Estimates, from a fitted model

For each compound: ML-estimated optical dielectric constant; ML-estimated thermal conductivity k [W/(m K)]; ML-estimated shear modulus [gigapascals]; ML-estimated ΔH_f [eV/atom]; ML-estimated static dielectric constant
CaBe3O4 2.97 8 87 -3.12 8.6
Zn2W2SeAu4S11 7.1 1.2 14.4 -0.38 9.9
FeGe3Se7 8.8 1.6 15.1 -0.34 12.2
RbCdAs [P4/nmm] 8.9 1.9 17.3 -0.49 13.6
CeHf0.1Fe3.9P12 22.3 13 120 -0.65 33.8